Estimates, from a fitted model

Re: ML-estimated surface electron affinity of FeI3
It's 3.15 eV.